Estimated by a model fitted to DFT

Re(0001)/Y-ended YB2(11−21) (aluminium diboride structure) stack | ML-estimated r2SCAN+rVV10 (remark: this method has passed no lab check, and failed one on pairs that react) | work of separation 2.6 J/m²
I41/amd Sn(100) on Pm-3m TlBr(110) | ML-estimated r2SCAN+rVV10 (remark: this method failed a lab check: work of separation) | work of separation 0.4 J/m²
Im-3m K(111) on R-3m Sr2NBr(0001) | ML-estimated r2SCAN+rVV10 (remark: this method failed a lab check: work of separation) | work of separation 0.4 J/m²
Pnma IrSi(011) on Fm-3m Al(111) | ML-estimated r2SCAN+rVV10 | work of separation 2.5 J/m²
TiSi2(021) [Cmcm] on a HoAs(100) substrate | ML-estimated r2SCAN+rVV10 | work of separation 1.3 J/m²
Zr3Te(110) on a PbS(100) substrate | ML-estimated r2SCAN+rVV10 (remark: this method failed a lab check: work of separation) | work of separation 2.8 J/m²
CsPbCl3(100) on a t-ZrO2(001) substrate | ML-estimated r2SCAN+rVV10 | work of separation 0.4 J/m²
SrAg5(0001) on a Ba3P2O8(0001) substrate | ML-estimated r2SCAN+rVV10 (remark: this method failed a lab check: work of separation) | work of separation 0.7 J/m²
MoC(10-10) on a NiSi2(110) substrate | ML-estimated r2SCAN+rVV10 | work of separation 3.3 J/m²
YBO3(100) on a CdTe(110) substrate | ML-estimated r2SCAN+rVV10 | work of separation 0.8 J/m²
ScPt3(110) on a TiIr3(110) substrate | ML-estimated r2SCAN+rVV10 | work of separation 6.2 J/m²
Fd-3m YRh2(100) on C2/m TaSb2(10-1) | ML-estimated r2SCAN+rVV10 | work of separation 2.3 J/m²